At the ML-DFT-r2SCAN level, CeZn2Al2 in I4/mmm shows a shear modulus G of 57 GPa.
According to ML-r²SCAN, quasi-harmonic to first order, La2Ag3InAl4 in P-4m2 has a mean linear thermal expansion coefficient at 300 K from r2SCAN of 13 ppm/K.
According to ML-HSE06, on the structure from r²SCAN+U, MnTiO4 in Imma has a high-frequency dielectric constant of 6.0.
At the ML-r²SCAN, quasi-harmonic to first order level, ScGaO3 in P63/mmc shows a mean linear thermal expansion coefficient at 300 K from r2SCAN of 6 ppm/K.
According to ML-r²SCAN+rVV10, NbVTe12Mo5Se2 in P-62m has a shear modulus G of 27 GPa.
According to ML-r²SCAN+rVV10 with HSE06 band edges, a chromium atom occupying an indium lattice site in InSb in P63mc (remark: further charges may be stable) has a (-/0) acceptor level above the valence band of 0.2 eV.
According to ML-DFT-r2SCAN, SrScCuSi3 in Fmmm has a compression modulus of 86 GPa.
According to ML-DFT-HSE06, the (130) surface plane of NiSc2O5 in C2/m (from the bulk band edges) has an IP of 7.3 eV.
At the ML model of a dielectric-dependent hybrid+SOC level, β-Al0.5Ga1.5O3/β-Al1.25In0.5Ga0.25O3 on β-AlGaO3(001) (remark: this method failed a lab check) shows a valence-band offset (β-Al0.5Ga1.5O3 minus β-Al1.25In0.5Ga0.25O3) of 0.0 eV.
At the ML-r²SCAN+D3 level, Si0.14As0.28Se0.58 glass (remark: a learned potential made the glass) shows an estimated energy gap excluding band tails of 1.9 eV.
At the ML-r²SCAN+rVV10 with HSE06 band edges level, As(01-12)/single-layer h-BN (remark: this method failed a lab check) shows an n-type SBH of 3.3 eV.
According to ML-r²SCAN with HSE06 band edges, an aluminum atom occupying a titanium lattice site in Hf3TiO8 in P-1 (in the growth that favours it most) (remark: further charges may be stable) has a defect formation energy with EF halfway between the VBM and CBM of 0.7 eV.
At the ML-DFT-r2SCAN level, Ca2SiO4 in Imma shows a directionally averaged lattice thermal conductivity κl at 300 K for a monoisotopic composition (Peierls–Boltzmann equation, r2SCAN) of 6 W/(m·K).
According to ML-DFT-r2SCAN, Ag3SiS4 in I-42m has an E_f of -0.4 eV per atom.
According to ML-rev-vdW-DF2, Ho4CdS7 in Cm has an E_f of -2.0 eV per atom.
According to ML-DFT-r2SCAN, the amorphous HfO2–crystalline Tc3W interface, with 2 O/nm² at the interface (remark: a learned potential made the glass; this method failed a lab check) has an eWF of 4.3 eV.
At the ML-r²SCAN+rVV10 level, Sb(0001) on VB(101) (CrB structure) (remark: this method failed a lab check) shows a separation work of 1.5 J m-2.
At the ML-DFT-r2SCAN level, a neutral zinc monovacancy in ZnSb in Pnma (Zn-rich) shows a defect formation energy of 0.3 eV.
According to ML-r²SCAN+rVV10 with HSE06 band edges, a rhombohedral Bi3Se4(0001)/trigonal Si3N4(10-10) stack (remark: this method failed a lab check) has an n-type SBH of 4.3 eV.
According to ML-r²SCAN+rVV10, trigonal MgCl2(0001)/cubic SrCl2(111) (remark: this method failed a lab check) has an ideal work of separation (W_sep) of 0.2 J m-2.
At the ML-r²SCAN+rVV10 level, the (001) surface plane of ZnIn2SeS3 in P2/m shows a specific surface energy of 0.2 J m-2.
According to ML-DFT-r2SCAN, Nb4GaSi in P4/mcc has an estimated Eg of 0.0 eV.
According to ML-r²SCAN+rVV10, C7H9NO4S in P-1 has an estimated Eg of 3.4 eV.
According to ML-DFT-HSE06, a nitrogen atom occupying a tellurium lattice site in BiSbTe3 in R3m (remark: further charges may be stable) has a (-/0) acceptor level above the valence band of 0.0 eV.
At the ML-DFT-HSE06 level, Na9Sb7Br2O8 in P21/c shows a high-frequency dielectric constant of 4.5.
According to ML-r²SCAN+rVV10, the (201) surface plane of Ca5Ga2P6 in Pbam (from the bulk band edges) has an IP of 3.8 eV.
At the ML-r²SCAN+rVV10 level, Ag(110)/single-layer BiOI shows an unrelaxed W_sep of 0.5 J m-2.
At the ML-DFT-r2SCAN level, ScHf3C4 in Pm-3m shows a shear modulus G of 164 GPa.
According to ML-DFT-HSE06, F on S's site in RbCu2VS4 in Ama2 (remark: further charges may be stable) has a (0/+) donor level above the valence band of 0.6 eV.
At the ML-DFT-r2SCAN level, the Pd–Cr exchange defect in CrPd2Cu in P4/mmm (charge: 0) shows a formation energy of a close antisite pair of 0.3 eV.
According to ML-DFT-r2SCAN, ScCu2 in Fd-3m has a resistivity ρ at 300 K of 21 μΩ·cm.
At the ML-r²SCAN+U level, Ti3PoO8 in Pm shows an E_f of -2.8 eV per atom.